ML-r2SCAN with HSE06 band edges gives a N interstitial in yttrium manganese nitride (Y₄MnN₅) (P1̄) (remark: further charges may be stable) a transition level above valence band (+1/0) of 0.79 eV.
ML-DD-RSH-CAM predicts that a Sn substitutional on In in Ru-In compound RuIn₃ (P4₂/mnm) (remark: further charges may be stable) has a transition level above valence band (+1/0) of 0.47 eV.
ML-DFT-HSE06 gives La on Ba's site in BaHfS3 (Pnma) (remark: further charges may be stable) a transition level above valence band (+1/0) of 2.09 eV.
ML-DD-RSH-CAM gives the H interstitial in strontium tin oxide (SrSnO₃) (Pnma) (remark: further charges may be stable) a transition level above valence band (+1/0) of 4.84 eV.